La2VGe (Fm-3m) by ML-r2SCAN → square root of the mean-square Fermi velocity 3.50 ×10⁵ m/s
BaB2Se2S6 (P-1) by ML-r²SCAN+rVV10 → density of states effective mass of holes 2.74 m₀
LaFeSb9 (P6_3/mmc) by ML-r2SCAN → solar-weighted absorptance of an optically thick sample 36.0 %
Ho6Ni13Ga3 (R-3m) by ML-r2SCAN → interband imaginary permittivity ε″ at 5 eV 6.71
In5Au2 (Ibam) by ML-r2SCAN → interband imaginary permittivity ε″ at 2 eV 21.2
Sc2ReB6 (Pbam) by ML-r2SCAN → electronic density of states at the Fermi level N(EF) 0.183 per eV per atom
Cs2NbSF5 (I4mm) by ML-r²SCAN+rVV10 shifted to the HSE06 gap → refractive index n in the crystallographic c direction at λ = 589 nm 1.75
LuMn2AuC4O12 (Cc), 300 K by ML-r²SCAN+U → frequency ω at which the normalized cumulative κL reaches 90% 157 1/cm